Surrogate-model predictions

With ML-predicted r2SCAN+rVV10, we obtain for P21/c Ba3As14(010) on P-3m1 Ba3MgNb2O9(11-20) a separation work of 0.95 J m-2.

Calculations on PaAs(100) on IrGe(001) with ML-predicted r2SCAN+rVV10 yield a separation work of 2.24 J m-2.

Calculations on PbSe(110) on TlCl(110) with ML-predicted r2SCAN+rVV10 yield a separation work of 0.43 J m-2.

With ML-predicted r2SCAN+rVV10, we obtain for YGe(010) on ScPdSb(110) (remark: this method failed a lab check: work of separation) a separation work of 1.91 J m-2.

Calculations on ThN(111) on TiH2(112) with ML-predicted r2SCAN+rVV10 yield a separation work of 2.4 J m-2.

Calculations on P-6m2 TaN(11-20) on Cmcm NiB(110) with ML-predicted r2SCAN+rVV10 yield a separation work of 3.74 J m-2.

With ML-predicted r2SCAN+rVV10, we obtain for Fd-3m ZrW2(110) on I4/mmm TiH2(101) a separation work of 3.18 J m-2.

Calculations on P-421c Pd4S(001) on P-62m TaN(10-11) with ML-predicted r2SCAN+rVV10 yield a separation work of 3.5 J m-2.

With ML-predicted r2SCAN+rVV10, we obtain for Cd(10-10) on Pt(111) a separation work of 2.95 J m-2.

With ML-predicted r2SCAN+rVV10, we obtain for Ti3AlC2(0001) on CaSnF6(11-20) (remark: this method failed a lab check: work of separation) a separation work of 3.5 J m-2.

With ML-predicted r2SCAN+rVV10, we obtain for Ce(111)/TiSi(110) (remark: this method has passed no lab check, and failed one on pairs that react) an ideal work of separation (W_sep) of 2.54 J m-2.

Calculations on PbSe(100) on Mg3Sb2(10-11) with ML-predicted r2SCAN+rVV10 yield a separation work of 0.67 J m-2.

Calculations on Cu(100) on YGe3(021) with ML-predicted r2SCAN+rVV10 yield a separation work of 2.3 J m-2.

With ML-predicted r2SCAN+rVV10, we obtain for Cu2GeTe3(101) on LaOF(101) (remark: this method failed a lab check: work of separation) a separation work of 0.77 J m-2.

With ML-predicted r2SCAN+rVV10, we obtain for Pm-3m NdCd(100) on Pnma GeS(100) (remark: this method failed a lab check: work of separation) a separation work of 2.36 J m-2.

With ML-predicted r2SCAN+rVV10, we obtain for ErAs(100) on Ti2AlC(0001) a separation work of 2.62 J m-2.